| Compound | Functional | Remark | Result |
|---|---|---|---|
| amorphous Ta0.7Ca0.3O2.05 on GaAs | ML-r2SCAN with hybrid band edges | a learned potential made the glass; this method failed a lab check | CBO (Ta0.7Ca0.3O2.05 − GaAs) 1.59 eV |
| interface between Sr0.6Mg0.4O and GaN | ML-r2SCAN with hybrid band edges | a learned potential made the glass; this method failed a lab check | CBO (Sr0.6Mg0.4O1 − GaN) 1.19 eV |
| interface between MgO0.73N0.18 and GaN | ML-r2SCAN with hybrid band edges | a learned potential made the glass; this method failed a lab check | CBO (Mg1O0.73N0.18 − GaN) 0.15 eV |
| interface between Si0.6In0.4O1.8 and Si | ML-r2SCAN with hybrid band edges | a learned potential made the glass; this method failed a lab check | CBO (Si0.6In0.4O1.8 − Si) 0.31 eV |